# Output of a DFT surrogate for real and hypothetical materials (not calculations)

With ML-r2SCAN, we obtain for the (010) surface of MoTiSi2 [Pbam] a γ_surf of 2.0 J/m2.